{"compound": "non-crystalline Te31As29Zr23Sb17", "method": "ML-r2SCAN+rVV10", "remark": "a learned potential made the glass", "Young's modulus [GPa]": 36.8}
{"compound": "non-crystalline BaO-doped HfO2 (24 mol% BaO)", "method": "ML-r2SCAN+rVV10", "remark": "a learned potential made the glass", "Young's modulus [GPa]": 101}
{"compound": "non-crystalline SnO2-Ta2O5-B2O3 (25 mol% Ta2O5 and 10.1 mol% B2O3, balance SnO2)", "method": "ML-r2SCAN+rVV10", "remark": "a learned potential made the glass", "Young's modulus [GPa]": 102}
{"compound": "non-crystalline Nb2O5-Ta2O5-Ga2O3-Al2O3 (40 mol% Ta2O5, 16 mol% Ga2O3 and 4 mol% Al2O3, balance Nb2O5)", "method": "ML-r2SCAN+rVV10", "remark": "a learned potential made the glass", "Young's modulus [GPa]": 78}
{"compound": "non-crystalline W56Te30B14 (2.455 g/cc)", "method": "ML-r2SCAN+rVV10", "remark": "a learned potential made the glass", "Young's modulus [GPa]": 106}
{"compound": "non-crystalline Ge54S27Te19", "method": "ML-r2SCAN+rVV10", "remark": "a learned potential made the glass", "Young's modulus [GPa]": 36.3}
{"compound": "amorphous Zr42Hf28La15Mg15 oxynitride with 82% N", "method": "ML-r2SCAN+rVV10", "remark": "a learned potential made the glass", "Young's modulus [GPa]": 132}
{"compound": "amorphous Co68Zr32 oxide", "method": "ML-r2SCAN+rVV10", "remark": "a learned potential made the glass", "Young's modulus [GPa]": 117}